Estimates from a network trained on simulations for possibly hypothetical materials (not first-principles results):

| crystal | space group | case | theory | remark | result |
|---|---|---|---|---|---|
| YTe on Ge(111) | - | - | ML-r²SCAN with HSE06 band edges | this method failed a lab check | Schottky barrier height for electrons 0.50 eV |
| KPt2S3 | R-3m | - | ML-HSE06+D3 | - | predicted band gap 2.14 eV |
| Co(0001) on ZnF2(110) (rutile structure) | - | - | ML-r²SCAN+rVV10 with HSE06 band edges | - | Schottky barrier height for electrons 1.70 eV |
| monoclinic LiAl5O2N4 | P2/m, monoclinic | silicon atom occupying an aluminum lattice site | ML-r²SCAN with HSE06 band edges | further charges may be stable | (+1/0) thermodynamic transition level above the valence band edge 4.90 eV |
| orthorhombic BaBeO2 | Cmcm, orthorhombic | barium diffusion via vacancies, ion charge: 2, path: the easiest | ML-r²SCAN+U on a learned potential's paths | - | migration barrier Em 1.61 eV |
| monoclinic KC3O3 | C2/m, monoclinic | (201) slab | ML-r²SCAN+rVV10 | - | specific surface energy 0.26 J m-2 |
| triclinic As2BiMg | P-1, triclinic | - | ML-r2SCAN | - | predicted band gap 0.07 eV |
| VCr2Pd9 | P4/mmm | - | ML-r2SCAN | - | free-carrier plasma frequency 3.31 eV |
| tetragonal KLi2AsS4 | I-42m, tetragonal | - | ML-GW (G0W0 from r²SCAN) | - | predicted band gap 3.94 eV |
| PtGe2 on 4H-SiC(0001) | - | - | ML-r2SCAN | - | interface energy E_int 1.35 J m-2 |
| orthorhombic Li2BeO2 | Pmma, orthorhombic | - | ML-r2SCAN | - | hole eff. mass 2.45 m_e |
| trigonal CsRbPdF6 | P3m1, trigonal | one cesium and one palladium atom with their lattice sites swapped, charge: 0 | ML-r2SCAN | - | close anti-site pair energy 4.97 eV |
| monoclinic LaLu5MgZr2Cr2 | Pm, monoclinic | - | ML-r2SCAN | - | predicted band gap 0.00 eV |
| hexagonal Cs2Tl3Cr6AsS9 | P63/m, hexagonal | hydrogen at an interstitial site | ML-r²SCAN+rVV10 with HSE06 band edges | further charges may be stable | (+1/0) thermodynamic transition level above the valence band edge 0.82 eV |
| F-43m SiGe(110) on Fm-3m CaO(100) | - | - | ML-r²SCAN+rVV10 with HSE06 band edges | - | VBM of SiGe relative to CaO 2.77 eV |
| bcc Li(110) grown on emplectite BiCuS2(001) | - | - | ML-r²SCAN+rVV10 | this method failed a lab check | work of separation 2.15 J m-2 |
| P-6m2 TaN(10-10) on Cmc21 Si2N2O(110), fit 4 | - | - | ML-r²SCAN+rVV10 with HSE06 band edges | this method failed a lab check | Schottky barrier height for electrons 4.47 eV |
| amorphous Ta65Zr18Si9In8 oxide | - | - | ML-r²SCAN with HSE06's shift | a learned potential made the glass; this method failed a lab check | predicted Tauc optical gap 4.74 eV |
| triclinic ZnGa2Se2S2 | P1, triclinic | - | ML-r2SCAN | - | shear modulus G 29.2 GPa |
| SrMgGe | Pnma | (101) surface, from the bulk band edges | ML-HSE06 | - | ionization potential (IP) 2.52 eV |
| monoclinic FeGaTe3 | C2/m, monoclinic | - | ML-HSE06 | - | electronic contribution to the dielectric constant 11.4 |
| amorphous Al53Sc22Ti16Hf9 oxide | - | - | ML-r2SCAN | a learned potential made the glass | static dielectric constant ε0 14.6 |
| melt-quenched amorphous Sr0.22Si0.31Sb0.37Se0.1 | - | - | ML-r²SCAN+rVV10 | a learned potential made the glass | ΔE_form -0.41 eV/atom |
| cubic CoAl3P4 | P-43m, cubic | magnesium atom occupying an aluminum lattice site | an ML model of the study of a defect (r²SCAN, against HSE06's band edges) | further charges may be stable | ΔEf of the defect at midgap under optimal growth conditions for its formation 1.04 eV |